A fitted model's guesses (not simulated directly):

1. AgAl$_3$Au$_4$ (Pmmm, #47): ML-r²SCAN mean interband ε2 from 800 to 2500 nm 44.5
2. As$_2$Ca$_5$Cd (I4/mcm, #140): ML-r²SCAN mean interband ε2 from 800 to 2500 nm 11.7
3. AlGa$_5$Zr (P4/mmm, #123): ML-r²SCAN mean interband ε2 from 800 to 2500 nm 64.5
4. Au$_4$La$_2$Pd$_3$Zn$_3$ (Cmcm, #63): ML-r²SCAN mean interband ε2 from 800 to 2500 nm 43.8
5. Pt$_6$SbZn (P4/mmm, #123): ML-r²SCAN mean interband ε2 from 800 to 2500 nm 29.9
6. Cu$_3$ScZn$_9$ (C2/m, #12): ML-r²SCAN mean interband ε2 from 800 to 2500 nm 54.1
7. AlCa$_4$S$_3$ (Pm$\bar{3}$m, #221): ML-r²SCAN mean interband ε2 from 800 to 2500 nm 7.8
8. Al8VSi4Pt4W (Cm): ML-r²SCAN mean interband ε2 from 800 to 2500 nm 23.5
9. Ag$_2$Cu$_3$NiTi$_2$ (P$\bar{1}$, #2): ML-r²SCAN mean interband ε2 from 800 to 2500 nm 36.8
10. Mg2Sc3Ge7Ir5Pt2 (P-3m1): ML-r²SCAN mean interband ε2 from 800 to 2500 nm 27.5
11. AgCaMg$_4$ (C2/m, #12): ML-r²SCAN mean interband ε2 from 800 to 2500 nm 41.3
12. Pd3RhSe8 (R-3m): ML-r2SCAN+rVV10 mean interband ε2 from 800 to 2500 nm 20.1
13. Ge$_2$MgNi$_2$Sr (P$\bar{3}$m1, #164): ML-r²SCAN mean interband ε2 from 800 to 2500 nm 18.4
14. In$_2$Pt$_2$Ti$_3$ (C2/m, #12): ML-r²SCAN mean interband ε2 from 800 to 2500 nm 38.1
15. HoAu₂Si₂ (I4/mmm): ML-r²SCAN mean interband ε2 from 800 to 2500 nm 23.3
16. Ga$_3$InPt$_4$Sr$_2$ (P$\bar{4}$m2, #115): ML-r²SCAN mean interband ε2 from 800 to 2500 nm 40.2
17. MgNbRh (P6$_3$/mmc, #194): ML-r²SCAN mean interband ε2 from 800 to 2500 nm 40.1
18. Nb$_4$Ru$_3$V (Pmmm, #47): ML-r²SCAN mean interband ε2 from 800 to 2500 nm 54.3
19. LaTa2Al3Ni3 (Cm): ML-r²SCAN mean interband ε2 from 800 to 2500 nm 36.1
20. LaNiPdSb$_2$ (P4/nmm, #129): ML-r²SCAN mean interband ε2 from 800 to 2500 nm 30.0
21. Ga$_2$LaNi (Cmmm, #65): ML-r²SCAN mean interband ε2 from 800 to 2500 nm 27.6
22. Cu$_2$InIr (P2$_1$/m, #11): ML-r²SCAN mean interband ε2 from 800 to 2500 nm 34.2
23. Ca$_2$La$_4$N$_2$Sb$_3$ (I4/mmm, #139): ML-r2SCAN+rVV10 mean interband ε2 from 800 to 2500 nm 2.9
24. In$_2$Rh$_3$Sc$_2$ (C2/m, #12): ML-r²SCAN mean interband ε2 from 800 to 2500 nm 31.6
25. Sc$_6$SnZn$_6$ (Immm, #71): ML-r²SCAN mean interband ε2 from 800 to 2500 nm 31.1
26. AuGaHf$_4$N$_2$ (P$\bar{6}$m2, #187): ML-r²SCAN mean interband ε2 from 800 to 2500 nm 36.2
27. CaFNb$_4$O$_5$ (R$\bar{3}$m, #166): ML-r²SCAN mean interband ε2 from 800 to 2500 nm 4.6
28. NbSc$_7$Se$_5$Te$_5$ (C2/m, #12): ML-r2SCAN+rVV10 mean interband ε2 from 800 to 2500 nm 14.9
29. BiHfNi (Pmma, #51): ML-r²SCAN mean interband ε2 from 800 to 2500 nm 19.6
30. ordered NiTe$_{0.5}$Se$_{1.5}$ (C2/m, #12): ML-r2SCAN+rVV10 mean interband ε2 from 800 to 2500 nm 43.3
31. GaNiRuSc (Pmmm, #47): ML-r²SCAN mean interband ε2 from 800 to 2500 nm 38.0
32. CrMn2InC (P4/mmm): ML-r²SCAN mean interband ε2 from 800 to 2500 nm 24.1